These calculated values have been blurred a little, so none is exact.

Question: For amorphous Al0.9Sc0.1O1.5 on 4H-SiC (remark: a learned potential made the glass), what is the hole barrier in approximate r²SCAN with hybrid band edges? Answer: about 3.15 eV.
The energy relative to the main interface site (in place of Si, in the first atomic layer of Si) for gallium substituted for germanium or silicon at the interface of Si0.5Ge0.5 grown on Si(111) (1.95×10¹⁴ per cm²) (remark: the alloy is an ordered stand-in), according to approximate r2SCAN meta-GGA, is about 0.1 eV.
Q: What is the approximate r2SCAN meta-GGA lowest energy found relative to the nearest pair (charge -3, 4.17 Å apart) for the Y–C complex (YHf–CO) in HfO4Zr (Pc, an ordered alloy)? A: -0.64 eV.
Q: What is the approximate HSE06 hybrid DFT migration barrier (along [0 0 1]) for Au_{i} migration in β-N4Si3 (1+ charge state)? A: about 0.1 eV.
